Surrogate-model predictions

surrogate r2SCAN+rVV10 run on cubic BaMoO3 (100)/cubic TiW (100) [bcc (100)] finished: work per unit area to separate the interface into two free surfaces = 3.57 J m-2
surrogate r2SCAN+rVV10 run on L12 VIr3 (110)/tetragonal Na2HgO2 (110) (remark: this method failed a lab check: work of separation) finished: work per unit area to separate the interface into two free surfaces = 2.67 J m-2
surrogate r2SCAN+rVV10 run on cubic Fe (110)/orthorhombic HfSi (110) finished: work per unit area to separate the interface into two free surfaces = 3.46 J m-2
surrogate r2SCAN+rVV10 run on antifluorite Ir2P (110)/orthorhombic SnS (100) (remark: this method failed a lab check: work of separation) finished: work per unit area to separate the interface into two free surfaces = 1.35 J m-2
surrogate r2SCAN+rVV10 run on rhombohedral CrGeTe3 (0001)/tetragonal LuPO4 (100) finished: work per unit area to separate the interface into two free surfaces = 0.32 J m-2
surrogate r2SCAN+rVV10 run on rhombohedral RbSmSe2 (10-14)/cubic Li2AgSb (110) finished: work per unit area to separate the interface into two free surfaces = 0.59 J m-2
surrogate r2SCAN+rVV10 run on Fm-3m Cu(100) on Fd-3m LaMg2(100) finished: work per unit area to separate the interface into two free surfaces = 2.45 J m-2
surrogate r2SCAN+rVV10 run on Fd-3m Pd13Te3(100) on F-43m YNiSb(100) (remark: this method failed a lab check: work of separation) finished: work per unit area to separate the interface into two free surfaces = 2.6 J m-2
surrogate r2SCAN+rVV10 run on Im-3m Ta(100) on Pnma TlAgTe(001) (remark: this method failed a lab check: work of separation) finished: work per unit area to separate the interface into two free surfaces = 2.15 J m-2
surrogate r2SCAN+rVV10 run on tetragonal Sn (101)/trigonal TiS2 (0001) (remark: this method failed a lab check: work of separation) finished: work per unit area to separate the interface into two free surfaces = 0.76 J m-2
surrogate r2SCAN+rVV10 run on rhombohedral MoS2 (0001)/rhombohedral Sb2Te3 (0001) finished: work per unit area to separate the interface into two free surfaces = 0.27 J m-2
surrogate r2SCAN+rVV10 run on cubic PbTe (110)/tetragonal InGaSb2 (100) [zincblende (110)] finished: work per unit area to separate the interface into two free surfaces = 0.81 J m-2
surrogate r2SCAN+rVV10 run on tetragonal Co2B (101)/tetragonal Ta2Si (211) finished: work per unit area to separate the interface into two free surfaces = 4.65 J m-2
surrogate r2SCAN+rVV10 run on P63/mmc Tm(0001) on F-43m ScNiSb(110) (remark: this method failed a lab check: work of separation) finished: work per unit area to separate the interface into two free surfaces = 2.69 J m-2
surrogate r2SCAN+rVV10 run on trigonal IrGe4 (10-10)/tetragonal CoSn2 (101) finished: work per unit area to separate the interface into two free surfaces = 1.67 J m-2
surrogate r2SCAN+rVV10 run on marcasite-type CuSe2 (010)/tetragonal TiAl3 (001) finished: work per unit area to separate the interface into two free surfaces = 2.93 J m-2